Estimates for ideal, clean interfaces

Formula; Theory; Remark; Interfacial work of separation [J/m²]
Si3Ge (110) [diamond structure (100)] with an YPt2 (100) overlayer; ML-predicted r2SCAN+rVV10; this method failed a lab check: work of separation; 3.6